All values below are estimates from a machine-learned model of what the named method would give, not calculations or measurements. Some random noise has been added.

ML-predicted HSE06 predicts the binding energy for substitutional In on the Ce site in the first coordination shell of Pt at a site normally held by Ce in fluorite CeO2 (remark: all defects neutral) to be about -0.05 eV.
For Bi substituting for Cd as a nearest neighbour of an interstitial Ru atom in CdTe (F-43m) (remark: all defects neutral), the ML-predicted HSE06 defect-defect binding energy is 1.58 eV.
The entry for Ga substituting for Cu directly beside interstitial Cu in Cu2O (Pn-3m) records the ML-predicted HSE06 neutral binding energy (referenced to the two isolated neutral defects, positive if pairing is favoured) as 0.7 eV.
The ML-predicted HSE06 result for the association energy (energy released on pairing, with all species neutral) of the nearest-neighbour configuration of the F_As substitutional defect and an extra Zr atom between lattice sites in zinc-blende AlAs is about 1.3 eV.
The ML-predicted HSE06 result for the pair binding energy (neutral charge states, negative if unbound) of the first-neighbour pair formed by a single Li atom replacing Ca and the V_F defect in fluorite CaF2 is about 5.3 eV.
Entry for one vanadium atom in an interstitial position immediately neighbouring Ni at an interstitial site in Sc2O3: ML-predicted HSE06 neutral-state binding energy = about 0.86 eV.
Our ML-predicted HSE06 estimate of the pair stabilization energy (energy saved by combining two neutral defects into a neutral complex) for Y at a site normally held by C in the first coordination shell of one O atom in an interstitial position in diamond is about 3.13 eV.
The pair binding energy (neutral charge states, negative if unbound) obtained with ML-predicted HSE06 for a vacancy on the Sr sublattice directly beside one Hf atom in place of a host Ti atom in tetragonal SrTiO3 is 0.2 eV.
Q: What is the ML-predicted HSE06 defect-defect binding energy for the Mo interstitial in the first coordination shell of interstitial Pd in cuprite Cu2O (remark: all defects neutral)? A: about 2.3 eV.
The ML-predicted HSE06 value of the neutral-pair binding energy (positive when the pair is more stable than its separate neutral parts) for SiC (P63mc) in which a vacancy left by a missing C atom has captured one Mo atom in an interstitial position is about 4.6 eV.
Note that the ML-predicted HSE06 neutral-state binding energy for 3C-SiC containing Ru at an interstitial site and one Br atom in place of a host C atom as nearest neighbours is 1.6 eV.
The entry for Sc occupying one Ga site paired with Ti at an interstitial site at nearest-neighbour distance in GaAs records the ML-predicted HSE06 defect binding energy (pair and separate parts all uncharged, positive means bound) as 0.9 eV.
According to ML-predicted HSE06, the defect-pair binding energy (all species neutral, positive for attraction) for Se occupying one N site immediately neighbouring the As_N substitutional defect in cubic BN equals 0.37 eV.
For reference, the ML-predicted HSE06 pair binding strength (energy by which the neutral pair lies below its separate neutral constituents) for an extra Ti atom between lattice sites directly beside Sb occupying one N site in bulk hexagonal BN is 0.54 eV.
The pair binding strength (energy by which the neutral pair lies below its separate neutral constituents) for an interstitial Ru atom adjacent to a vacancy on the Si sublattice in HfSiO4 (I41/amd), according to ML-predicted HSE06, is about 10.1 eV.
The ML-predicted HSE06 functional places the neutral-pair binding energy for the 1NN complex of a single Br atom replacing O with substitutional As on the O site in quartz-type GeO2 at 3.3 eV.
The ML-predicted HSE06 number for the pair binding energy (neutral charge states, negative if unbound) of the C interstitial and interstitial Li on neighbouring sites in zinc-blende AlAs is 1.7 eV.
